According to ML-r2SCAN+SOC, Sb3SBr7 (Cm, No. 8) has a conduction-band spin-splitting constant α of 0.2369 eV Å.
According to ML-r2SCAN+SOC, P4H3BrN2Cl2 (C2/c) has a conduction-band spin-splitting constant α of 0.0000 eV Å.
According to ML-r2SCAN+SOC, ScGa3Br2Cl2O4 (P4mm, No. 99) has a conduction-band spin-splitting constant α of 0.0928 eV Å.
According to ML-r2SCAN+SOC, Na3YAc2Te6 (C2/m, No. 12) has a conduction-band spin-splitting constant α of 0.0000 eV Å.
At the ML-r2SCAN+SOC level, InAgHg2Se6S (I-4, No. 82) shows a conduction-band spin-splitting constant α of 0.1468 eV Å.
At the ML-r2SCAN+SOC level, SrLa2Te6W2S2 (R-3m, No. 166) shows a conduction-band spin-splitting constant α of 0.0000 eV Å.
At the ML-r2SCAN+SOC level, CaInGeH (P3m1, No. 156) shows a conduction-band spin-splitting constant α of 0.2267 eV Å.
According to ML-r2SCAN+SOC, NaSr2Ta5O15 (P4bm) has a conduction-band spin-splitting constant α of 0.1172 eV Å.
At the ML-r2SCAN+SOC level, CsAl(SeO4)2 (P-3) shows a conduction-band spin-splitting constant α of 0.0000 eV Å.
According to ML-r2SCAN+SOC, Tl2HgGeS4 (I-42m, No. 121) has a conduction-band spin-splitting constant α of 0.1022 eV Å.
According to ML-r2SCAN+SOC, Ba5Ge2NF15 (P321, No. 150) has a conduction-band spin-splitting constant α of 0.0459 eV Å.
At the ML-r2SCAN+SOC level, P5H7Mo3OCr2 (P-1, No. 2) shows a conduction-band spin-splitting constant α of 0.0000 eV Å.
According to ML-r2SCAN+SOC, Cs4NaGaSb3 (P-1, No. 2) has a conduction-band spin-splitting constant α of 0.0000 eV Å.
According to ML-r2SCAN+SOC, Fr2AuIF8 (Immm, No. 71) has a conduction-band spin-splitting constant α of 0.0000 eV Å.
According to ML-r2SCAN+SOC, BaRh4S8 (C2/m) has a conduction-band spin-splitting constant α of 0.0000 eV Å.
According to ML-r2SCAN+SOC, KAlPo2 (I4/mcm, No. 140) has a conduction-band spin-splitting constant α of 0.0000 eV Å.